Within ML-r2SCAN with HSE06 band edges, the Va_Pd defect in Pd8Zn7BaF48 [R-3, rhombohedral] (under the most favorable growth conditions for the defect) (remark: further charges may be stable) is found to have a formation energy (charge +1, Fermi level at VBM) of 5.69 eV.
The Al_Be defect in Ga3LaBeS7 [P2_1, monoclinic] (under the most favorable growth conditions for the defect) was studied in ML-r2SCAN with HSE06 band edges (remark: further charges may be stable), where its formation energy (charge +1, Fermi level at VBM) equals -1.93 eV.
Interstitial H in ScGa3N4 [Cm] (in the growth that favours it most) was studied in ML-r2SCAN with HSE06 band edges (remark: further charges may be stable), where its formation energy (charge +1, Fermi level at VBM) equals -0.83 eV.
Within ML-r2SCAN with HSE06 band edges, the F_S defect in SnLiS [P2_1/c, monoclinic] (under the most favorable growth conditions for the defect) (remark: further charges may be stable) is found to have a formation energy (charge +1, Fermi level at VBM) of 1.15 eV.
Within ML-r2SCAN with HSE06 band edges, the N_O defect in BeZn3O4 [Pmn2_1, orthorhombic] (under the most favorable growth conditions for the defect) (remark: further charges may be stable) is found to have a formation energy (charge +1, Fermi level at VBM) of 1.96 eV.
The Va_Sr defect in In2SrS4 [Fd-3m, cubic] (under the most favorable growth conditions for the defect) was studied in ML-r2SCAN with HSE06 band edges (remark: further charges may be stable), where its formation energy (charge +1, Fermi level at VBM) equals 1.23 eV.
Within ML-r2SCAN with HSE06 band edges, the Va_La defect in AlLa3O6 [Cmc2_1, orthorhombic] (under the most favorable growth conditions for the defect) (remark: further charges may be stable) is found to have a formation energy (charge +1, Fermi level at VBM) of 4.06 eV.
The Ti_Ta defect in TaLuO4 [C2/c, monoclinic] (under the most favorable growth conditions for the defect) was studied in ML-r2SCAN with HSE06 band edges (remark: further charges may be stable), where its formation energy (charge +1, Fermi level at VBM) equals 0.80 eV.